compound & symmetry & case & theory & remark & (0/-1) acceptor level above the valence band [eV] \\
\hline
defect chalcopyrite ZnAl$_2$Te$_4$ & - & Li-on-Zn substitution (Li$_{\mathrm{Zn}}$) & ML-hybrid DFT (HSE06) & further charges may be stable & 0.12 \\
CsSnSe$_3$ & No. 2 & P-on-Se substitution (P$_{\mathrm{Se}}$) & ML-hybrid DFT (HSE06) & further charges may be stable & 1.43 \\
CH$_5$BN$_2$S & No. 62 & Co-on-H substitution (Co$_{\mathrm{H}}$) & ML-DD-RSH-CAM & further charges may be stable & 4.92 \\
BaCuSi2P3 & P21/m & Rh on P's site & ML-r2SCAN with HSE06 band edges & further charges may be stable & 0.77 \\
BaInReO$_6$ & No. 188 & K-on-Ba substitution (K$_{\mathrm{Ba}}$) & ML-r2SCAN with HSE06 band edges & further charges may be stable & 0.90 \\
SrAl$_2$O$_4$ & No. 174 & B-on-Sr substitution (B$_{\mathrm{Sr}}$) & ML-hybrid DFT (HSE06) & further charges may be stable & 4.86 \\
CaZn$_2$As$_2$ & No. 164 & Li-on-Ca substitution (Li$_{\mathrm{Ca}}$) & ML-hybrid DFT (HSE06) & further charges may be stable & 0.02 \\
TlAgMgHgS$_4$ & No. 82 & P-on-Ag substitution (P$_{\mathrm{Ag}}$) & ML-r2SCAN+rVV10 with HSE06 band edges & further charges may be stable & 1.55 \\
Al$_4$CO$_4$ & No. 36 & Mg-on-Al substitution (Mg$_{\mathrm{Al}}$) & ML-r2SCAN with HSE06 band edges & further charges may be stable & 2.51 \\
Mg$_3$P$_2$ & No. 206 & Si-on-P substitution (Si$_{\mathrm{P}}$) & ML-DD-RSH-CAM & further charges may be stable & 1.20 \\
ordered MgTe$_{0.5}$Se$_{0.5}$ & No. 59 & native Mg interstitial (Mg$_{\mathrm{i}}$) & ML-hybrid DFT (HSE06) & further charges may be stable & 2.12 \\
Na7Al3O8 & P-1 & Cr on Al's site & ML-r2SCAN with HSE06 band edges & further charges may be stable & 4.68 \\
Ga2SnTe & I-42d & Hf on Ga's site & ML-r2SCAN with HSE06 band edges & further charges may be stable & 0.78 \\
YCuS2 & Pnma & Mg on Cu's site & ML-r2SCAN with HSE06 band edges & further charges may be stable & 2.66 \\
WTe$_2$SO$_{12}$ & No. 2 & N-on-O substitution (N$_{\mathrm{O}}$) & ML-DD-RSH-CAM & further charges may be stable & 2.71 \\
CaHgSi$_2$O$_6$ & No. 15 & P-on-Si substitution (P$_{\mathrm{Si}}$) & ML-hybrid DFT (HSE06) & further charges may be stable & 3.80 \\